Machine-learning estimates, not calculations

Calculations on the nitrogen–magnesium complex (N(i)–Mg(Si)) in HfSiO4 [I41/amd] with estimated HSE06 (remark: shallow levels aren't counted) yield a (2-/3-) charge transition level above the VBM of 4.32 eV. With ML-predicted HSE06, we obtain for the hafnium–chromium complex (Hf(i)–Cr(i)) in monoclinic HfO2 [P21/c] (remark: shallow levels aren't counted) a (1-/2-) charge transition level above the VBM of 5.42 eV. Calculations on B on Si's site next to interstitial C in α-quartz SiO2 [P3221] with ML-estimated HSE06 (remark: shallow levels aren't counted) yield a (1-/3-) charge transition level above the VBM of 6.75 eV. Calculations on Ga on Ti's site next to Ta on Sr's site in tetragonal SrTiO3 [I4/mcm] with ML-HSE06 (remark: shallow levels aren't counted) yield a (3+/2+) charge transition level above the VBM of 0.25 eV. With estimated HSE06, we obtain for the germanium–carbon complex (GeZn–CZn) in ZnSe (remark: shallow levels aren't counted) a (2+/0) charge transition level above the VBM of 1.36 eV. Calculations on the yttrium–sulfur complex (YAl–SN) in AlN with estimated HSE06 (remark: shallow levels aren't counted) yield a (1+/0) charge transition level above the VBM of 5.04 eV. With ML-HSE06, we obtain for the manganese–calcium complex (MnHf–CaZr) in HfZrO4 [Pc] (atomically ordered alloy) (remark: shallow levels aren't counted) a (1+/0) charge transition level above the VBM of 0.92 eV. With ML-estimated HSE06, we obtain for Ag on In's site next to S on O's site in bixbyite In2O3 [Ia-3] (remark: shallow levels aren't counted) a (4+/2+) charge transition level above the VBM of 1.17 eV. With estimated HSE06, we obtain for the titanium–selenium complex (TiGa–SeO) in β-Ga2O3 [C2/m] (remark: shallow levels aren't counted) a (3+/1+) charge transition level above the VBM of 1.11 eV. With surrogate HSE06, we obtain for a sodium interstitial paired with vanadium on the silicon site in 4H-SiC [P63mc] (remark: shallow levels aren't counted) a (2+/1+) charge transition level above the VBM of 0.64 eV. Calculations on the oxygen–indium complex (OS–InMo) in molybdenite (MoS2) [P63/mmc] with ML-HSE06 (remark: shallow levels aren't counted) yield a (1-/2-) charge transition level above the VBM of 0.53 eV. Calculations on the nitrogen–tungsten complex (N(i)–W(Zr)) in monoclinic ZrO2 with ML-predicted HSE06 (remark: shallow levels aren't counted) yield a (1+/0) charge transition level above the VBM of 2.95 eV. Calculations on the carbon–nitrogen complex (C(i)–N(As)) in GaAs with ML-estimated HSE06 (remark: shallow levels aren't counted) yield a (0/1-) charge transition level above the VBM of 1.18 eV. Calculations on As on N's site next to Na on Ga's site in wurtzite GaN [P63mc] with ML-predicted HSE06 (remark: shallow levels aren't counted) yield a (1-/2-) charge transition level above the VBM of 2.03 eV. Calculations on the chromium–tungsten complex (Cr(i)–W(Al)) in corundum (Al2O3) with estimated HSE06 (remark: shallow levels aren't counted) yield a (1+/0) charge transition level above the VBM of 5.15 eV. With estimated HSE06, we obtain for the strontium–strontium complex (SrSi–SrSi) in β-Si3N4 [P63/m] (remark: shallow levels aren't counted) a (1-/2-) charge transition level above the VBM of 2.31 eV. With surrogate HSE06, we obtain for C on O's site next to interstitial H in rutile SnO2 [P42/mnm] (remark: shallow levels aren't counted) a (7+/5+) charge transition level above the VBM of 0.87 eV. Calculations on the yttrium–lithium complex (YIn–LiGa) in CuAu-I ordered InGaAs2 (atomically ordered alloy) with ML-estimated HSE06 (remark: shallow levels aren't counted) yield a (1-/2-) charge transition level above the VBM of 0.25 eV. With ML-HSE06, we obtain for C on O's site next to Mg on Ge's site in alpha-quartz GeO2 [P3121] (remark: shallow levels aren't counted) a (0/1-) charge transition level above the VBM of 4.57 eV. With surrogate HSE06, we obtain for the lithium–oxygen complex (Li(i)–O(N)) in c-BN (remark: shallow levels aren't counted) a (2+/1+) charge transition level above the VBM of 3.62 eV. Calculations on Ga on W's site next to a vacancy of S in 2H-WS2 [P63/mmc] with estimated HSE06 (remark: shallow levels aren't counted) yield a (1-/2-) charge transition level above the VBM of 0.56 eV. With ML-HSE06, we obtain for the titanium–niobium complex (TiZn–NbZn) in InGaZnO4 [P2/m] (atomically ordered alloy) (remark: shallow levels aren't counted) a (5+/4+) charge transition level above the VBM of 1.76 eV. Calculations on Zr on Be's site next to a vacancy of Be in wurtzite BeO [P63mc] with surrogate HSE06 (remark: shallow levels aren't counted) yield a (2-/4-) charge transition level above the VBM of 9.55 eV. Calculations on Sr on La's site next to interstitial Cu in hexagonal La2O3 [P-3m1] with ML-HSE06 (remark: shallow levels aren't counted) yield a (0/2-) charge transition level above the VBM of 4.64 eV.